Surrogate-model predictions

| Formula | Symmetry | System | Theory | Remark | Result |
|---|---|---|---|---|---|
| diamond | - | interstitial Li atom paired with Bi at a site normally held by C at nearest-neighbour distance | ML-estimated HSE06 | shallow levels aren't counted | transition level above valence band (+2/+1) 1.94 eV |
| monoclinic ZrO2 | P21/c | Ba substituting for Zr in the first coordination shell of the La_Zr substitutional defect | ML-HSE06 | shallow levels aren't counted | transition level for +1/0 relative to the VBM 0.5 eV |
| 4H-SiC | - | nearest-neighbor pair of a Ni atom at an interstitial site and a Ti atom occupying a Si site | ML-estimated HSE06 | shallow levels aren't counted | 0/-1 charge-state transition energy above the VBM 2.76 eV |
| rutile SnO2 | - | B_Sn-Nb_Sn complex | surrogate HSE06 | shallow levels aren't counted | position of the +2/+1 level above the VBM 0.21 eV |